Estimates only: a machine-learned model predicted what each named method would give, and no value below is a calculation or measurement. Some random noise has been added.

System: an extra boron atom between lattice sites added to the vacancy-dopant cluster As3V in diamond cubic silicon (Fd-3m) (remark: all defects neutral); functional: estimated HSE06; interstitial trapping energy: about 4.6 eV.
Going by estimated HSE06, the pair binding energy (neutral defects, positive means attraction) for interstitial N next to interstitial Ru in anatase TiO2 (I41/amd) should be 3.3 eV.
The table lists the estimated r2SCAN+rVV10 relaxed work of adhesion for the K(110)/FeB-structured TiSi(001) interface after the addition of carbon at 6.4 atoms per nm² (remark: this method has passed no lab check, and failed one on pairs that react) as 1.2 J/m².
As for the TaSn₂/Si(100) heterointerface hosting one boron atom in an interstitial position (remark: an idealized interface), the segregation energy per dopant atom with estimated r2SCAN comes out at -2.99 eV.
The estimated HSE06 result for the interstitial detachment energy (cost of moving the added interstitial far from the cluster, all species neutral) of an interstitial tungsten atom held at a vacancy decorated with four C on adjacent substitutional sites in diamond-cubic Ge (Fd-3m) is 4.9 eV.
Estimated HSE06 | a sulfur–vacancy defect pair (S_{O}–V_{Sn}) in rutile stannic oxide | complex binding energy for neutral defects (> 0 is attractive) | 6.4 eV
The estimated HSE06 prediction for the interstitial trapping energy of a single manganese interstitial bound to a cluster of three Zn substituted next to a vacancy in α-germanium (remark: all defects neutral) is 2.1 eV.
For La(Hf)–Li(i) in ferroelectric orthorhombic HfO2, the estimated HSE06 binding energy (energy released on pairing) for neutral defects is 5.4 eV.
With the estimated HSE06 functional, the neutral-pair binding energy (positive when the pair is more stable than its separate neutral parts) for indium substituting for Mo immediately neighbouring substitutional gallium on the Mo site in MoSe₂ monolayer works out to 1.3 eV.
Turning to Ru(0001) on GeO₂(0001) (quartz type) with oxygen at 9.5 atoms per nm² where the two meet (remark: not checked against measurements), the estimated r2SCAN work of separation (relaxed, with the impurity staying on whichever surface gives the lower energy) amounts to 0.1 J/m².
Using estimated r2SCAN, we find that the interfacial dopant segregation energy for an interface between Li and Ge(100) containing the zinc interstitial (remark: an idealized interface) is about -2.04 eV.
In estimated r2SCAN, the interface segregation energy (referenced to the dopant inside the semiconductor, negative if the best interface site attracts it) associated with tin at a site normally held by Si at the buried interface of alpha-FeSi₂-covered Si(100) (remark: an idealized interface) is -1.1 eV.
The short answer is that the estimated r2SCAN dopant segregation energy for the carbon-on-Si substitution at the interface that Si(110) forms with Cu (fcc) (remark: an idealized interface) is -0.24 eV.
What does estimated HSE06 give for the E<sub>bind</sub> for neutral defects (positive = bound) of Bi on S's site next to interstitial Cu in 2H-MoS2 (P63/mmc)? 0.6 eV.
Entry for a Br atom occupying an O lattice site next to Cr in an interstitial position in cubic Sc2O3: estimated HSE06 binding energy (positive if they attract) (between neutral defects) = about -0.37 eV.
System: the Co_Si-Ag_i complex in diamond cubic Si; functional: estimated HSE06; binding energy (positive if they attract) (between neutral defects): 1.71 eV.
In this work, the interstitial trapping energy for a vacancy with three N on neighbouring lattice sites in diamond cubic silicon (No. 227) after capturing an interstitial hafnium atom (remark: all defects neutral) at the estimated HSE06 level is 2.61 eV.
